{"formula": "tin dioxide (SnO2)", "sg": "Pbcn", "case": "tin vacancy", "xc": "ML-r2SCAN with HSE06 band edges", "remark": "further charges may be stable", "(0/+) CTL above the VBM [eV]": 1.7}
{"formula": "La2Y2GePbO10", "sg": "Cmm2", "case": "oxygen self-interstitial", "xc": "ML-r2SCAN with HSE06 band edges", "remark": "further charges may be stable", "(0/+) CTL above the VBM [eV]": 1.0}
{"formula": "CdCu2GeSe2S2", "sg": "C2", "case": "samarium atom occupying a cadmium lattice site", "xc": "ML-r2SCAN with HSE06 band edges", "remark": "further charges may be stable; 4f levels left out", "(0/+) CTL above the VBM [eV]": 1.2}
{"formula": "Nd10S19", "sg": "P42/n", "case": "fluorine atom occupying a sulfur lattice site", "xc": "ML-DD-RSH-CAM", "remark": "further charges may be stable; 4f levels left out", "(0/+) CTL above the VBM [eV]": 1.3}
{"formula": "MgV2O6", "sg": "Pbcn", "case": "P on O's site", "xc": "ML-HSE06", "remark": "further charges may be stable", "(0/+) CTL above the VBM [eV]": 2.6}
{"formula": "CaAgN", "sg": "Pnma", "case": "La on Ca's site", "xc": "ML-r2SCAN with HSE06 band edges", "remark": "further charges may be stable", "(0/+) CTL above the VBM [eV]": 1.0}
{"formula": "SnZrF6", "sg": "P2/c", "case": "fluorine vacancy", "xc": "ML-r2SCAN+rVV10 with HSE06 band edges", "remark": "further charges may be stable", "(0/+) CTL above the VBM [eV]": 3.6}
{"formula": "calcium titanate (CaTiO3)", "sg": "R3c", "case": "titanium vacancy", "xc": "ML-r2SCAN with HSE06 band edges", "remark": "further charges may be stable", "(0/+) CTL above the VBM [eV]": 1.5}
{"formula": "BeZn3Te4", "sg": "P-43m", "case": "gadolinium atom occupying a zinc lattice site", "xc": "ML-r2SCAN+rVV10 with HSE06 band edges", "remark": "further charges may be stable; 4f levels left out", "(0/+) CTL above the VBM [eV]": 2.1}
{"formula": "SnAu3P7", "sg": "P21/m", "case": "fluorine atom occupying a phosphorus lattice site", "xc": "ML-DD-RSH-CAM", "remark": "further charges may be stable", "(0/+) CTL above the VBM [eV]": 0.1}
{"formula": "Cd2MgTe3", "sg": "Cc", "case": "aluminum atom occupying a magnesium lattice site", "xc": "ML-r2SCAN+rVV10 with HSE06 band edges", "remark": "further charges may be stable", "(0/+) CTL above the VBM [eV]": 2.1}
{"formula": "barium triselenide (BaSe3)", "sg": "P-421m", "case": "fluorine atom occupying a selenium lattice site", "xc": "ML-DD-RSH-CAM", "remark": "further charges may be stable", "(0/+) CTL above the VBM [eV]": 0.5}